Neural-network predictions for materials that may not exist:

Calculations on glassy (SnO2)0.592(In2O3)0.261(Al2O3)0.148 with ML-r2SCAN+rVV10 (remark: a learned potential made the glass) yield a formation energy of -2.05 eV/atom.